Estimated by a model fitted to DFT

Crystal  Theory  Remark  Ideal work of separation [J/m^2]
CuPd(110) on BN(110) (zinc blende structure)  ML-r2SCAN+rVV10  this method failed its lab check  1.62
Pnma Ir2Si(010) on Pnma Cr3C(011)  ML-r2SCAN+rVV10  -  5.21
Ta2Si(112) (CuAl2 structure)–La(111) interface  ML-r2SCAN+rVV10  this method has passed no lab check, and failed one on pairs that react  2.92
Pm-3m LuMg(100) on Pm-3m LuPd(110)  ML-r2SCAN+rVV10  -  2.27
GaO2H(100)/CdTe(100) stack  ML-r2SCAN+rVV10  -  0.44
Im-3m Nb(110) on Pm-3m ScPt(111)  ML-r2SCAN+rVV10  -  3.42
YAg(110)/Pd3Sn(111) stack  ML-r2SCAN+rVV10  -  2.91
Na(110)/CuAl2(211) stack  ML-r2SCAN+rVV10  -  1.17
I-42d ZnGeAs2(101) on Pnnm OsAs2(010)  ML-r2SCAN+rVV10  -  0.95
I-42d ZnSiAs2(100) on R-3c LaAlO3(01-12)  ML-r2SCAN+rVV10  -  1.22
In(110)/Cu15Si4(100) stack  ML-r2SCAN+rVV10  -  1.94
InP(100)/Nb2Se9(010) stack  ML-r2SCAN+rVV10  -  1.16
P63/mmc Tc(0001) on Cmcm ZrTe5(010)  ML-r2SCAN+rVV10  -  1.42
LaRh(001)/RuP2(010) stack  ML-r2SCAN+rVV10  this method failed a lab check: work of separation  2.47
Cmcm VB(010) on Pm-3m Mg3NF3(100)  ML-r2SCAN+rVV10  this method failed a lab check: work of separation  3.23
P4/mmm MnPt(101) on Fdd2 PdF4(010)  ML-r2SCAN+rVV10  this method failed a lab check: work of separation  4.17
Fm-3m Ni(111) on Pm-3m TmIn3(100)  ML-r2SCAN+rVV10  -  3.03
Ag3PO4(100)/SrHfO3(010) stack  ML-r2SCAN+rVV10  -  1.78
I4/mmm TiGa3(112) on I4/mcm Nb5Si3(100)  ML-r2SCAN+rVV10  -  3.93
Ca(111) on Mo-ended Mo3Si(001) (A15 structure)  ML-r2SCAN+rVV10  this method has passed no lab check, and failed one on pairs that react  2.21
GdVO4(110)/4H SiC(10-10) stack  ML-r2SCAN+rVV10  -  2.23
Pnma YCrO3(100) on R-3c LaAlO3(10-14)  ML-r2SCAN+rVV10  -  3.44
Ti3Ge(101)/TmTl(110) stack  ML-r2SCAN+rVV10  -  2.5
LaZn5(10-10)/Pd3Sn(110) stack  ML-r2SCAN+rVV10  -  4.02
P-6m2 MoP(10-10) on I4/mcm Co2B(211)  ML-r2SCAN+rVV10  -  3.83
IrF3(10-11)/MgCN2(01-12) stack  ML-r2SCAN+rVV10  -  0.97
Ta-terminated Ta2N(10−11) (ε-Fe2N structure)–Sc(0001) interface  ML-r2SCAN+rVV10  this method has passed no lab check, and failed one on pairs that react  3.99
AcH2(110)/PbSe(110) stack  ML-r2SCAN+rVV10  this method failed a lab check: work of separation  1.29
CoSn(20-21)/Mo3Te4(10-11) stack  ML-r2SCAN+rVV10  -  1.15
TaN(11-20) [P-6m2]/B(11-20) stack  ML-r2SCAN+rVV10  this method failed a lab check: work of separation  3.39
Pm-3n W(110) on I4/mmm OsAl2(101)  ML-r2SCAN+rVV10  this method failed a lab check: work of separation  4.5
hexagonal La(0001)/RuP2(010) stack  ML-r2SCAN+rVV10  this method failed a lab check: work of separation  2.78